Estimates for ideal, clean interfaces

Task: estimate the estimated r2SCAN+rVV10 result for tetragonal MoB(001) on orthorhombic WP2(010).
Answer: work of separation 2.13 J/m²

Task: estimate the estimated r2SCAN+rVV10 result for hexagonal Nb2GaC(0001) on tetragonal HfSiO4(101) (remark: this method failed a lab check: work of separation).
Answer: work of separation 1.87 J/m²

Q: What does estimated r2SCAN+rVV10 give for cubic BaTe(100) on orthorhombic Ba2ZnSb2(010)?
A: The work of separation is 0.75 J/m².

Task: estimate the estimated r2SCAN+rVV10 result for cubic ZrN(100) on cubic NbIr3(110).
Answer: work of separation 3.54 J/m²

Task: estimate the estimated r2SCAN+rVV10 result for cubic Ir(110) on tetragonal MgF2(100) (remark: this method failed a lab check: work of separation).
Answer: work of separation 0.56 J/m²

Q: What does estimated r2SCAN+rVV10 give for orthorhombic SrZnO2(001) on trigonal GeO2(10-10)?
A: The work of separation is 2.73 J/m².

Task: estimate the estimated r2SCAN+rVV10 result for Pm-3m TbZn(110) on R-3c AlF3(11-20) (remark: this method failed a lab check: work of separation).
Answer: work of separation 1.29 J/m²

Task: estimate the estimated r2SCAN+rVV10 result for Pm-3m FeNi3(110) on P63/mmc Ti(10-10).
Answer: work of separation 5.33 J/m²

Q: What does estimated r2SCAN+rVV10 give for P63/mmc Hf(0001) on Cmc21 Gd3GaO6(110) (remark: this method failed a lab check: work of separation)?
A: The work of separation is 2.3 J/m².

Q: What does estimated r2SCAN+rVV10 give for orthorhombic PdS2(001) on cubic FeS2(100)?
A: The work of separation is 0.6 J/m².

Q: What does estimated r2SCAN+rVV10 give for orthorhombic Pd3S(110) on trigonal Sm2O2S(01-11) (remark: this method failed a lab check: work of separation)?
A: The work of separation is 1.23 J/m².

Q: What does estimated r2SCAN+rVV10 give for cubic ScAl3(100) on hexagonal Nb4AlC3(0001)?
A: The work of separation is 3.9 J/m².

Q: What does estimated r2SCAN+rVV10 give for cubic Al(110) on cubic Ca(100)?
A: The work of separation is 1.84 J/m².

Q: What does estimated r2SCAN+rVV10 give for orthorhombic W2C(010) on cubic SnTe(111) (remark: this method failed a lab check: work of separation)?
A: The work of separation is 2.18 J/m².

Q: What does estimated r2SCAN+rVV10 give for Fd-3m CoCr2O4(100) on R-3m CuGaO2(01-12)?
A: The work of separation is 1.8 J/m².

Task: estimate the estimated r2SCAN+rVV10 result for cubic InSb(110) on rhombohedral RbLaSe2(10-14).
Answer: work of separation 0.4 J/m²

Task: estimate the estimated r2SCAN+rVV10 result for tetragonal ZrSiSe(001) on orthorhombic NbB(001).
Answer: work of separation 1.39 J/m²

Task: estimate the estimated r2SCAN+rVV10 result for Rh(001) on LiTaO3(11−20) (remark: this method failed a lab check: a work of adhesion's change between two substrates).
Answer: work of separation 1.66 J/m²

Q: What does estimated r2SCAN+rVV10 give for P6/mmm YGa2(10-11) on P6/mmm ScB2(0001)?
A: The work of separation is 3.52 J/m².

Task: estimate the estimated r2SCAN+rVV10 result for rhombohedral FeBO3(10-11) on tetragonal Pb2ZrTiO6(100) [perovskite (110)].
Answer: work of separation 1.39 J/m²

Task: estimate the estimated r2SCAN+rVV10 result for Bi(0001) on Si-ended W5Si3(110) (W5Si3 structure) (remark: this method has passed no lab check, and failed one on pairs that react).
Answer: work of separation 0.8 J/m²

Q: What does estimated r2SCAN+rVV10 give for Ce(001) on PdSi(011) (MnP structure) (remark: this method has passed no lab check, and failed one on pairs that react)?
A: The work of separation is 3.14 J/m².

Q: What does estimated r2SCAN+rVV10 give for hexagonal TaSi2(0001) on cubic GeTe(111) (remark: this method failed a lab check: work of separation)?
A: The work of separation is 1.47 J/m².

Q: What does estimated r2SCAN+rVV10 give for cubic YH2(111) on orthorhombic BaSiO3(001) (remark: this method failed a lab check: work of separation)?
A: The work of separation is 0.54 J/m².